Estimated by a model fitted to DFT

2H-MoS2 (P63/mmc), Te_S-H_i associate
functional: ML-predicted HSE06
remark: shallow levels aren't counted
transition level ε(1-/0) measured down from the CBM: 0.34 eV

4H-SiC (P63mc), Mg on Si's site next to Te on Si's site
functional: ML-predicted HSE06
remark: shallow levels aren't counted
transition level ε(1-/0) measured down from the CBM: 0.14 eV

α-Al2O3, B_Al-Fe_Al associate
functional: ML-HSE06
remark: shallow levels aren't counted
transition level ε(2+/3+) measured down from the CBM: 7.96 eV

rutile TiO2 (P42/mnm), Si on O's site next to interstitial Cl
functional: surrogate HSE06
remark: shallow levels aren't counted
transition level ε(2-/1-) measured down from the CBM: 0.29 eV

ferroelectric orthorhombic HfO2, Si_Hf-N_i associate
functional: ML-predicted HSE06
remark: shallow levels aren't counted
transition level ε(3-/1-) measured down from the CBM: 0.79 eV

monoclinic ordered Hf0.5Zr0.5O2 (Pc), Be_Zr-In_Zr associate, chemically ordered alloy
functional: estimated HSE06
remark: shallow levels aren't counted
transition level ε(0/1+) measured down from the CBM: 4.75 eV

α-GaN, V_N-F_i associate
functional: ML-HSE06
remark: shallow levels aren't counted
transition level ε(0/2+) measured down from the CBM: 2.01 eV

zinc-blende GaSb (F-43m), Mg_Ga-Fe_i associate
functional: estimated HSE06
remark: shallow levels aren't counted
transition level ε(1-/0) measured down from the CBM: 0.24 eV

α-quartz SiO2 (P3221), V_O-F_i associate
functional: surrogate HSE06
remark: shallow levels aren't counted
transition level ε(1-/1+) measured down from the CBM: 3.17 eV

diamond cubic Si (Fd-3m), N_Si-Mn_i associate
functional: estimated HSE06
remark: shallow levels aren't counted
transition level ε(0/1+) measured down from the CBM: 0.6 eV

wurtzite BeO (P63mc), Cd_Be-Mg_Be associate
functional: ML-estimated HSE06
remark: shallow levels aren't counted
transition level ε(0/1+) measured down from the CBM: 8.2 eV

rutile GeO2 (P42/mnm), Fe_Ge-C_i associate
functional: ML-predicted HSE06
remark: shallow levels aren't counted
transition level ε(0/1+) measured down from the CBM: 1.4 eV

zircon (ZrSiO4), V_Zr-Li_i associate
functional: ML-estimated HSE06
remark: shallow levels aren't counted
transition level ε(1+/2+) measured down from the CBM: 5.9 eV

diamond (C), Bi_C-Ga_C associate
functional: ML-HSE06
remark: shallow levels aren't counted
transition level ε(1+/2+) measured down from the CBM: 4.13 eV

tetragonal rutile SnO2, B_Sn-V_Sn associate
functional: ML-predicted HSE06
remark: shallow levels aren't counted
transition level ε(0/1+) measured down from the CBM: 2.01 eV

cubic BN, C_N-Na_i associate
functional: surrogate HSE06
remark: shallow levels aren't counted
transition level ε(0/1+) measured down from the CBM: 5.45 eV